# Neural-network predictions for real and hypothetical materials

In5Bi3O12 (110) (Ia-3d, No. 230), from the bulk band edges by ML-r2SCAN -> ionization energy 5.83 eV